formula	symmetry	functional	remark	estimated bandgap [eV]
CuSnIrS4	Imma	ML-hybrid DFT (HSE06)	-	1.56
monoclinic Ca$_3$SnSe$_2$S$_2$	#9	ML-G0W0 with spin-orbit coupling	-	1.58
monoclinic BiScBr$_3$	#12	ML-HSE06+D3	-	1.04
tetragonal KAgTc$_2$O$_8$	#119	ML-hybrid DFT (HSE06)	-	3.18
orthorhombic MgZr$_3$O$_7$	#62	ML-GW (G0W0 from r2SCAN)	-	5.66
Ag4TeSe2	P1	ML-hybrid DFT (HSE06)	-	0.22
monoclinic Ba$_3$Co$_2$WO$_9$	#12	ML-hybrid DFT (HSE06)	-	2.48
NaCoSeO4	Fdd2	ML-G0W0 with spin-orbit coupling	-	4.31
tetragonal NaBeGa$_4$SbAs$_4$	#82	ML-HSEsol	-	1.20
orthorhombic NaMg$_2$AlSe$_4$	#31	ML-hybrid DFT (HSE06)	-	3.67
trigonal KMoO$_2$F	#152	ML-hybrid DFT (HSE06)	-	0.79
orthorhombic Bi$_6$CuZr$_6$S$_{19}$Br$_5$	#31	ML-hybrid DFT (HSE06)	-	1.79
monoclinic SbTcSiO$_5$	#15	ML-hybrid DFT (HSE06)	-	1.63
cubic GdNaCr$_4$S$_8$	#216	ML-hybrid DFT (HSE06)	-	2.29
monoclinic Cs$_7$Ni$_4$Te$_8$	#9	ML-hybrid DFT (HSE06)	-	1.34
orthorhombic H$_2$SiCO	#62	ML-hybrid DFT (HSE06)	-	5.96
PbN2Br2	C2/m	ML-PBE0	-	4.50
Ca25B2O28	C2/m	ML-hybrid DFT (HSE06)	-	5.25
trigonal Be$_3$TeSe$_2$	#144	ML-hybrid DFT (HSE06)	-	3.29
KBaAmO4	I4mm	ML-hybrid DFT (HSE06)	-	2.70
CH3NH3F	R3m	ML-hybrid DFT (HSE06)	-	8.06
triclinic Sr$_3$Sn$_2$Se$_5$	#2	ML-hybrid DFT (HSE06)	-	1.67
La2Sn2O5	P-1	ML-hybrid DFT (HSE06)	-	2.33
rhombohedral Li$_2$Hf(CN$_2$)$_3$	#167	ML-hybrid DFT (HSE06)	-	4.01
K2CeSc2S6	C2/m	ML-hybrid DFT (HSE06)	-	2.41
rhombohedral ordered K$_{1.5}$Li$_{1.5}$As	#166	ML-DD-r2SCANH with spin-orbit coupling	-	1.95
rhombohedral BaLa$_4$B$_2$Te$_4$O$_{10}$	#148	ML-hybrid DFT (HSE06)	-	0.89
trigonal Cs$_3$GdSi$_2$O$_6$F$_2$	#164	ML-G0W0 with spin-orbit coupling	-	7.52
Be3FH5	Pna21	ML-HSE06+D3	-	6.85
MnPS3	P21/c	ML-GW (G0W0 from HSE06)	-	3.75
trigonal NaTbSnTe$_3$	#156	ML-hybrid DFT (HSE06)	4f levels left out	1.44
monoclinic AgZnPdF$_6$	#15	ML-hybrid DFT (HSE06)	-	1.78